Estimates, from a fitted model

# ML-estimated heat of formation [eV per atom]; ML-estimated coefficient of thermal conductivity [W/(cm K)]; ML-estimated Debye θ [kelvins]; ML-estimated linear thermal expansion coefficient [10⁻⁶ K⁻¹]
Ni85Si15 = -0.28, 0.303, 465, 12
Ti2DyCo = -0.18, 0.078, 258, 10
WLi3N3 = -0.76, 0.0469, 419, 18
AuAl = -0.41, 0.51, 252, 15
SeO (selenium monoxide) = -0.55, 0.0374, 189, 32
Co0.923Ni0.1Sb = -0.21, 0.165, 344, 12
R-3m Nb1.8Ni11.2 = -0.20, 0.315, 434, 11
Cccm HZn = 0.00, 0.068, 330, 25
PtC (platinum carbide) (P63mc) = 0.39, 0.304, 308, 7.7
Re3As4 = -0.15, 0.099, 348, 7.5
Ba2O3 = -2.45, 0.0162, 274, 19
KNbSe3 = -1.05, 0.0077, 175, 24
Mo1.47Os1.53 = -0.02, 0.474, 414, 6.7
PbS2 = -0.36, 0.0146, 206, 16
Ta5Se2 = -0.45, 0.082, 249, 9
Bi2MgSe4 = -0.61, 0.0091, 192, 15
Sn3Nd2Ge3O15 = -2.41, 0.0391, 422, 4.8
BaSO3 (barium sulfite) = -2.48, 0.0242, 295, 18
AlC0.9O0.1Mo = -0.39, 0.133, 519, 7.9
InTc2 = 0.07, 0.241, 333, 8
Pb5Hf2 = -0.18, 0.089, 145, 17
Pnma Ca2F8Hf = -4.17, 0.0194, 380, 15
ZrTeS = -1.40, 0.0345, 218, 13
Yb2MgPbSe6 = -1.36, 0.0083, 192, 14